Machine-learning estimates, not calculations

Q: What does surrogate HSE06 hybrid DFT give for the (C_O + Cu_Sn) complex in α-tin(II) oxide (remark: shallow levels aren't counted)?
A: The transition level above valence band (+2/-1) is 0.6 eV.

Task: estimate the surrogate HSE06 hybrid DFT result for the (As_N + Be_Al) complex in wurtzite aluminium nitride in #186 (remark: shallow levels aren't counted).
Answer: transition level above valence band (+1/0) 1.56 eV